Surrogate-model predictions

1. P6/mmm NbAu2(10-11) on R-3 BaSnF6(11-20): ML-estimated r2SCAN+rVV10 (remark: this method failed a lab check: work of separation) work of separation 0.72 J m⁻²
2. PdGa (110) on top of LaYO$_{3}$ (001): ML-estimated r2SCAN+rVV10 (remark: this method failed a lab check: work of separation) work of separation 1.32 J m⁻²
3. ferroelectric orthorhombic HfO$_{2}$ (110) on top of P$_{2}$O$_{5}$ (100): ML-estimated r2SCAN+rVV10 work of separation 0.82 J m⁻²
4. Pm-3m SmRh(110) on P-3m1 MgBr2(0001): ML-estimated r2SCAN+rVV10 (remark: this method failed a lab check: work of separation) work of separation 0.41 J m⁻²